Task: estimate the ML-r2SCAN+rVV10 result for the TiSe2/single-layer GaSe junction.
Answer: work of separation without relaxation 0.25 J/m²

Task: estimate the ML-r2SCAN+rVV10 result for the NiTe2/single-layer MoSi2N4 junction.
Answer: work of separation without relaxation 0.29 J/m²

Q: What does ML-r2SCAN+rVV10 give for the CoSi2(110)/single-layer ZrS2 junction?
A: The work of separation without relaxation is 0.78 J/m².

Q: What does ML-r2SCAN+rVV10 give for the Pt(100)/single-layer GeS junction?
A: The work of separation without relaxation is 3.13 J/m².

Task: estimate the ML-r2SCAN+rVV10 result for monolayer MoSe2 on CoSi2(110).
Answer: work of separation without relaxation 0.66 J/m²

Task: estimate the ML-r2SCAN+rVV10 result for the Ti3C2Cl2/single-layer ZrS2 junction.
Answer: work of separation without relaxation 0.25 J/m²

Q: What does ML-r2SCAN+rVV10 give for the As(0001)/single-layer Sb2Te3 junction?
A: The work of separation without relaxation is 0.29 J/m².

Task: estimate the ML-r2SCAN+rVV10 result for the IrTe2/single-layer PtS2 junction.
Answer: work of separation without relaxation 0.33 J/m²

Q: What does ML-r2SCAN+rVV10 give for monolayer PtSe2 on Re(10-10)?
A: The work of separation without relaxation is 3.55 J/m².

Q: What does ML-r2SCAN+rVV10 give for the Mo(100)/single-layer HfSe2 junction?
A: The work of separation without relaxation is 2.05 J/m².

Q: What does ML-r2SCAN+rVV10 give for the Au(111)/single-layer ZrS2 junction?
A: The work of separation without relaxation is 0.62 J/m².

Task: estimate the ML-r2SCAN+rVV10 result for the Cr(110)/single-layer PdSe2 junction.
Answer: work of separation without relaxation 4.90 J/m²

Q: What does ML-r2SCAN+rVV10 give for monolayer SnO on Ti(0001)?
A: The work of separation without relaxation is 1.74 J/m².

Task: estimate the ML-r2SCAN+rVV10 result for the VTe2/single-layer antimonene junction.
Answer: work of separation without relaxation 0.24 J/m²

Q: What does ML-r2SCAN+rVV10 give for monolayer GeS on AuAl2(111)?
A: The work of separation without relaxation is 1.24 J/m².

Q: What does ML-r2SCAN+rVV10 give for monolayer GaS on ZrSiS?
A: The work of separation without relaxation is 0.26 J/m².

Q: What does ML-r2SCAN+rVV10 give for the In(001)/single-layer MoSSe (Se side down) junction?
A: The work of separation without relaxation is 0.41 J/m².

Task: estimate the ML-r2SCAN+rVV10 result for the graphite/single-layer WS2 junction.
Answer: work of separation without relaxation 0.34 J/m²

Task: estimate the ML-r2SCAN+rVV10 result for the Au(111)/single-layer MoSSe (Se side down) junction.
Answer: work of separation without relaxation 0.63 J/m²

Q: What does ML-r2SCAN+rVV10 give for the Td-MoTe2/single-layer phosphorene junction?
A: The work of separation without relaxation is 0.30 J/m².

Task: estimate the ML-r2SCAN+rVV10 result for monolayer ZrS2 on TiN(110).
Answer: work of separation without relaxation 1.72 J/m²

Task: estimate the ML-r2SCAN+rVV10 result for the Cr(100)/single-layer PtS2 junction.
Answer: work of separation without relaxation 5.23 J/m²

Task: estimate the ML-r2SCAN+rVV10 result for the Sc(10-10)/single-layer MoTe2 junction.
Answer: work of separation without relaxation 1.84 J/m²

Q: What does ML-r2SCAN+rVV10 give for the Cu(111)/single-layer BiOBr junction?
A: The work of separation without relaxation is 0.43 J/m².